Machine-learning estimates, not calculations

## α-Al2O3, Se interstitial in charge state 0
ML-predicted HSE06 results
long-range migration barrier: 1.56 eV